amorphous C40Ni39Al21 at 2.609 g/cm³ / ML-r²SCAN+rVV10 (remark: a learned potential made the glass) / Young's modulus of elasticity 218 GPa
amorphous Si0.53Mg0.47O0.7N0.55 / ML-r²SCAN+rVV10 (remark: a learned potential made the glass) / Young's modulus of elasticity 147 GPa
amorphous S47Sb36Ga17 / ML-r²SCAN+rVV10 (remark: a learned potential made the glass) / Young's modulus of elasticity 31.4 GPa
amorphous In0.48B0.31Zr0.21O0.8N0.54 / ML-r²SCAN+rVV10 (remark: a learned potential made the glass) / Young's modulus of elasticity 103 GPa
amorphous Sb37Ga36Ge16P11 / ML-r²SCAN+rVV10 (remark: a learned potential made the glass) / Young's modulus of elasticity 56 GPa
amorphous TeO2-WO3-Nb2O5 (molar ratio 81.2:14.6:4.2) / ML-r²SCAN+rVV10 (remark: a learned potential made the glass) / Young's modulus of elasticity 49.2 GPa
amorphous S46Sb34Se12Ge8 / ML-r²SCAN+rVV10 (remark: a learned potential made the glass) / Young's modulus of elasticity 19.0 GPa
amorphous Hf42Zr39La19 oxide / ML-r²SCAN+rVV10 (remark: a learned potential made the glass) / Young's modulus of elasticity 127 GPa